We used a machine-learned model to estimate what the named method would give for every value below; these are not calculations or measurements. Some random noise has been added.

Property: interfacial dopant segregation energy; system: Sc5Sn3 on Si(001) with N on a host lattice site at the interface (remark: an idealized interface); ML-estimated r2SCAN value: -2.9 eV.
The short answer is that the ML-estimated r2SCAN+rVV10 work of separation (relaxed separated slabs minus the joined interface, per unit area, with the impurity on its preferred side) for Cu(111) in contact with corundum-type In2O3(0001) across an interface containing Cr at a dose of 7.6e14 cm^-2 (remark: this method failed a lab check: a work of adhesion's change between two substrates) is about 2.6 J/m².
The predicted binding energy of the added interstitial for the vacancy-dopant cluster NV in Si (Fd-3m) with an interstitial Nb atom attached (remark: all defects neutral), using ML-estimated HSE06, is about 3.3 eV.
If you need the neutral-pair binding energy for the nearest-neighbour configuration of F at a site normally held by Si and Mg at a site normally held by Si in SiGe (F-43m), ML-estimated HSE06 gives 1.58 eV.
The ML-estimated HSE06 prediction for the association energy (energy released on pairing, with all species neutral) of the V_Se defect and S occupying one Se site side by side in monolayer WSe2 is 0.6 eV.
The ML-estimated r2SCAN data give the segregation energy for Mg occupying one Si site at the NiSi2/Si(110) interface (remark: an idealized interface) as -3.1 eV.
ML-estimated r2SCAN predicts the dopant segregation energy for an interface between CuZn (relaxed from COD 9008814) and Si(111) containing the W interstitial (remark: an idealized interface) to be about -0.7 eV.
The short answer is that the ML-estimated r2SCAN+rVV10 relaxed film-substrate work of separation for an interface holding Al impurities at 1.0e15 cm⁻² between Ag(001) and rhombohedral MoB2-type MoB2(10-14) (remark: this method has passed no lab check, and failed one on pairs that react) is about 2.8 J/m2.
ML-estimated HSE06 predicts the pair binding energy for the nearest-neighbour pair of P on a host lattice site and the Mn-on-Ge substitution in germanium (remark: all defects neutral) to be 1.5 eV.
Note that the ML-estimated r2SCAN segregation energy (energy change on moving the dopant from inside the semiconductor to its most stable interface site) for interstitial Ta at the interface of SiGe(110) with an overlayer of Ni (remark: an idealized interface) is -2.9 eV.
What does ML-estimated r2SCAN give for the interfacial segregation energy of an interface between Hf3Si2 and Ge(111) containing Na at an interstitial site (remark: an idealized interface)? -1.39 eV.
Next is MoB2(10-14) (rhombohedral MoB2 structure) covered first with 1/3 ML of S and then with Sn(100) (remark: not checked against measurements), where ML-estimated r2SCAN puts the interfacial work of separation at about 0.91 J/m².
Question: For LaAlO3 (R-3c) containing a single Br atom replacing O and a single Y atom replacing Al as nearest neighbours, what is the binding energy (cost of moving the two defects far apart, all species neutral) in ML-estimated HSE06? Answer: about 0.0 eV.
With exchange and correlation described by ML-estimated r2SCAN, the best-site segregation energy (interface minus semiconductor interior) for the HfSi2 (C49)/SiGe(001) interface with a single Ta interstitial (remark: an idealized interface) is -2.11 eV.
Our ML-estimated HSE06 estimate of the binding energy (neutral pair relative to its separate neutral parts, positive if bound) for S on a host lattice site directly beside Ta on a host lattice site in germanium is 1.3 eV.
Within the ML-estimated HSE06 approximation, the capture energy (drop in energy on adding one neutral interstitial to the neutral cluster) for an extra Li atom between lattice sites attached to a monovacancy with four B substituted in its first shell in Si takes the value 1.53 eV.
With the ML-estimated HSE06 functional, the binding energy (drop in energy from two distant neutral defects to one neutral pair) for S substituting for Si directly beside a vacancy left by a missing Si atom in SiGe, ordered as zinc blende (the real alloy is random) works out to 2.0 eV.
The ML-estimated r2SCAN result for the impurity-modified work of separation of the Ag(111)/W5Si3-type Mo5Si3(101) interface after the addition of Cl at a coverage of 2/3 ML (remark: not checked against measurements) is 0.7 J/m².
